formula  space group  theory  lightness (L*)
SrHfAg2  P4/mmm  ML-r²SCAN  73.5
AlBiPdLa  #164  ML-r²SCAN  73.6
AlHf3  #223  ML-r²SCAN  82.2
AlRu2Ca  #51  ML-r²SCAN  80.5
Re8RuOs  C2  ML-r²SCAN  81.1
Nb4SnAlC2  P-6m2  ML-r²SCAN  73.4
Ga3CuBa2Si4  #115  ML-r²SCAN  78.6
Ag4Sr  #87  ML-r²SCAN  87.5
Sc4MgAu5  P4/mmm  ML-r²SCAN  72.9
Zn10YSn  #139  ML-r²SCAN  86.5
Pd5PtIn2  Pbam  ML-r²SCAN  84.8
WRh6Ni2Mn3  #107  ML-r²SCAN  84.0
La8SbP3Te4  #166  ML-r2SCAN+rVV10  58.4
Y4ZnC2Au  #187  ML-r²SCAN  75.1
Bi2Ti3Se2  #199  ML-r²SCAN  72.7
Tm2SbS  #166  ML-r2SCAN+rVV10  61.7
Au6CaSi2  #123  ML-r²SCAN  81.0
AlPd2Sr2  #43  ML-r²SCAN  81.1
ZnRhBa  #189  ML-r²SCAN  77.4
Bi2HgCa  #129  ML-r2SCAN+rVV10  82.6
Al3PtY  #62  ML-r²SCAN  75.9
In5PdNiBa  #44  ML-r²SCAN  82.0
EuAgOS  P3  ML-r²SCAN  44.2
Rh4Co4Ga7AlLa4  #99  ML-r²SCAN  77.9